Estimates, from a fitted model

# ML-estimated band gap [electron volts]; ML-estimated shear modulus [GPa]; ML-estimated ε_∞; ML-estimated nanoindentation hardness [GPa]
K0.25Rb0.75Cl 8.1, 8.2, 2.2, 0.124
Rb6Dy21S34Cl 2.4, 27.7, 5.2, 3.08
Co2CuSiTe6 0.25, 26.1, 16, 3.36
Ca15B8O25 6.5, 43.1, 3.0, 6.2
Sr2NiN2 1.1, 36.7, 5.9, 4.96
Rb2Be5Sb4 1.0, 25.2, 9, 3.40
Mn2S2O9 3.5, 36.2, 3.0, 3.91
Cu2GaBS4 3.2, 47.3, 6.7, 6.6
MoSe1.8O0.2 1.4, 34.4, 13, 4.10
Li0.14Tl0.86AsSe2 1.4, 11.2, 11, 0.54
Yb2Be2GeO7 4.1, 84, 3.4, 12.0
LaAl2.97Sc0.03B4O12 7.2, 75, 3.1, 13.5
Al0.95Ga0.05N 5.9, 128, 4.2, 17.8
Mg2.4Cd0.6Sb2 0.67, 16.8, 13, 0.87
CsSbP2S6 (P21) 2.9, 9.6, 5.2, 1.48
Mg0.07Sb0.93 (Cmce) 0.24, 18.9, 28, 1.56
FeRhSeO6 1.8, 56, 5.6, 7.6
Ba1.4Sr0.6B6H4O13 6.0, 26.1, 2.7, 4.31
Mg0.44Fe0.56Se 1.3, 24.0, 7.8, 2.00
CdCl0.15I1.85 3.5, 8.8, 4.7, 0.489
Gd0.94Nd0.06Al3B4O12 7.1, 87, 3.0, 13.4
TbNaSe2 3.0, 25.8, 5.4, 1.71
Bi2Se0.06Te2.94 0.18, 18.5, 35, 1.04
Tl2GeCl6 3.8, 9.0, 3.7, 0.75
KAuSe3 1.6, 9.3, 7.3, 0.90
Ba2Ag4Sn2Bi2O11 2.2, 37.5, 5.2, 3.99
K3In6AgSe11 1.8, 11.6, 5.5, 1.31
SnZnS3 2.3, 19.1, 6.4, 2.36
Gd2Fe2Cu2SO6 1.6, 51, 5.8, 5.7
K1.4Cs0.6Te (Fm-3m) 2.9, 5.6, 3.3, 0.339
Sm10B2Br15 (P-1) 0.75, 13.8, 5.8, 1.91
Li2TiTeO4.2S1.8 2.3, 25.1, 4.9, 3.72